Surrogate-model predictions

| crystal | space group | case | theory | remark | result |
|---|---|---|---|---|---|
| polar orthorhombic hafnium oxide | No. 29 | C<sub>O</sub>-Nb<sub>Hf</sub> pair | surrogate DFT-HSE06 | shallow levels aren't counted | (3+/1−) transition level above the valence band 2.83 eV |
| corundum (alumina) | - | Ca<sub>Al</sub>-Ni<sub>i</sub> pair | ML-DFT-HSE06 | shallow levels aren't counted | (3+/2+) triple donor level above the valence band 0.38 eV |
| 2H-molybdenum disulfide | No. 194 | C<sub>S</sub>-Cu<sub>Mo</sub> pair | surrogate DFT-HSE06 | - | E<sub>b</sub> (positive = bound) for C<sub>S</sub>[1−] + Cu<sub>Mo</sub>[1−] -> (C<sub>S</sub>–Cu<sub>Mo</sub>)[2−] 0.61 eV |
| Rh | Fm-3m | I migration by the vacancy mechanism, fcc, on Rh's site, paired with a vacancy of Rh | ML-DFT-r2SCAN | - | migration barrier 1.68 eV |
| c-indium oxide | - | Cl<sub>O</sub>-O<sub>i</sub> pair | ML-DFT-HSE06 | - | E<sub>b</sub> (positive = bound) for Cl<sub>O</sub>[1+] + O<sub>i</sub>[0] -> (Cl<sub>O</sub>–O<sub>i</sub>)[1+] 0.04 eV |
| AlN | P63mc | Si migration by the vacancy mechanism, wurtzite, on N's site, paired with a vacancy of N, charge +2 | estimated DFT-r2SCAN | - | migration barrier 3.83 eV |
| zinc telluride | - | diffusion of interstitial Br, 1+ charge state | surrogate DFT-r2SCAN | - | migration barrier 0.66 eV |
| 3C-silicon carbide | - | As<sub>Si</sub>-Be<sub>Si</sub> pair | estimated DFT-HSE06 | - | E<sub>b</sub> (positive = bound) for Fermi level at the conduction band minimum 0.95 eV |
| cubic scandium oxide | - | Mg<sub>Sc</sub>-Sn<sub>Sc</sub> pair | estimated DFT-HSE06 | - | E<sub>b</sub> (positive = bound) for Mg<sub>Sc</sub>[0] + Sn<sub>Sc</sub>[1+] -> (Mg<sub>Sc</sub>–Sn<sub>Sc</sub>)[1+] 0.1 eV |
| gallium arsenide | - | diffusion of interstitial Hf, 4+ charge state | surrogate DFT-HSE06 | - | migration barrier 2.1 eV |
| silicon | - | P<sub>Si</sub>-Co<sub>i</sub> pair | ML-DFT-HSE06 | - | E<sub>b</sub> (positive = bound) for neutral pair from neutral constituents 0.24 eV |
| rhombohedral lanthanum aluminate | - | B<sub>La</sub>-Sn<sub>Al</sub> pair | ML-estimated DFT-HSE06 | shallow levels aren't counted | (1+/1−) transition level above the valence band 4.26 eV |
| gallium nitride | - | Hf<sub>Ga</sub>-F<sub>i</sub> pair | surrogate DFT-HSE06 | - | E<sub>b</sub> (positive = bound) for Fermi level at the valence band maximum 0.01 eV |
| A-lanthanum oxide | - | F<sub>O</sub>-Zr<sub>La</sub> pair | ML-predicted DFT-HSE06 | - | E<sub>b</sub> (positive = bound) for F<sub>O</sub>[1+] + Zr<sub>La</sub>[1−] -> (F<sub>O</sub>–Zr<sub>La</sub>)[0] 0.35 eV |
| rutile GeO2 | P42/mnm | K on Ge's site next to Si on O's site | ML-DFT-HSE06 | - | E<sub>b</sub> (positive = bound) for neutral pair from neutral constituents 6.09 eV |
| cubic boron nitride | - | Mo<sub>B</sub>-F<sub>i</sub> pair | ML-estimated DFT-HSE06 | - | E<sub>b</sub> (positive = bound) for Mo<sub>B</sub>[0] + F<sub>i</sub>[1−] -> (Mo<sub>B</sub>–F<sub>i</sub>)[1−] 1.26 eV |